{"formula": "Ga2 Sc3", "sg": "#127", "xc": "ML-DFT (r2SCAN)", "inverse volume compressibility [GPa]": 80}